# Predictions of a model fitted to DFT for known or invented materials

At the ML-r2SCAN level, Zn₂Ga₄SiGeN₈ (space group #2) (calculated at 300 K) shows a median heat-carrier speed of 4.13 km s⁻¹.
At the ML-r2SCAN+rVV10 level, KLaGeSe₄ (space group #4) (calculated at 300 K) shows a median heat-carrier speed of 1.57 km s⁻¹.
At the ML-r2SCAN level, Ca₃Mo₂O₉ (space group #194) (calculated at 300 K) shows a median heat-carrier speed of 2.72 km s⁻¹.
At the ML-r2SCAN+rVV10 level, Cs₂₉KZn₇P₁₆ (space group #55) (calculated at 300 K) shows a median heat-carrier speed of 1.30 km s⁻¹.
At the ML-r2SCAN level, Al₆TePb₂O₁₄ (space group #14) (calculated at 300 K) shows a median heat-carrier speed of 2.69 km s⁻¹.
According to ML-r2SCAN, RbGa3(SO3)2F6 (space group P63mc) (at 300 K) has a median heat-carrier speed of 2.03 km s⁻¹.
According to ML-r2SCAN+U, Lu2Ta5Cr3O20 (space group P21) (at 300 K) has a median heat-carrier speed of 2.87 km s⁻¹.
At the ML-r2SCAN+U level, TmYO₃ (space group #62) (calculated at 300 K) shows a median heat-carrier speed of 2.65 km s⁻¹.
At the ML-r2SCAN level, Ag₆TaVSe₈ (space group #115) (calculated at 300 K) shows a median heat-carrier speed of 1.31 km s⁻¹.
At the ML-r2SCAN level, GaVO₄ (space group #14) (calculated at 300 K) shows a median heat-carrier speed of 3.03 km s⁻¹.
At the ML-r2SCAN+U level, Fe(PoO₃)F (space group #14) (calculated at 300 K) shows a median heat-carrier speed of 2.29 km s⁻¹.
According to ML-r2SCAN, K2LiSi2Ge (space group C2/c) (at 300 K) has a median heat-carrier speed of 2.31 km s⁻¹.
At the ML-r2SCAN+U+rVV10 level, RbFeP3O9 (space group P1) (at 300 K) shows a median heat-carrier speed of 2.22 km s⁻¹.
At the ML-r2SCAN level, Ba₂TlNbO₆ (space group #14) (calculated at 300 K) shows a median heat-carrier speed of 2.11 km s⁻¹.
At the ML-r2SCAN+rVV10 level, Li2Tl2CuAgSb2S8 (space group Cmcm) (at 300 K) shows a median heat-carrier speed of 1.28 km s⁻¹.
According to ML-r2SCAN, Li6Ba3P2O11 (space group P21/c) (at 300 K) has a median heat-carrier speed of 2.58 km s⁻¹.